hexagonal TiSc5N6 (space group P63/mcm) / ML-DFT-r2SCAN / Young's modulus 395 GPa
orthorhombic BaAs2C4 (space group Cmcm) / ML-DFT-r2SCAN / density 4.11 g/cm³
Sr2Au4Cu3Ta (space group P-4m2) / ML-DFT-r2SCAN / interband ε2 (5 eV) 5.34
rhombohedral Fe2La5Se6 (space group R-3m) / ML-r2SCAN+rVV10 / volume 26.6 Å³ per atom
Pt2Ga3Si (space group Pn-3m) / ML-DFT-r2SCAN / sunlight absorbed by an opaque piece 29.4 %
Ac3Pt8Au (space group R3m) / ML-DFT-r2SCAN / elastic constant (C13) 111 GPa
orthorhombic CuNi3Er3 (space group Cmcm) / ML-DFT-r2SCAN (remark: probably metallic, and in good metals electrons carry most of the heat) / minimum lattice thermal conductivity 0.581 W/(m K)
monoclinic Hg2Ga3BeCs3Te6S3 (space group P21) / ML-DFT-r2SCAN / predicted least direct gap with spin-orbit coupling 1.71 eV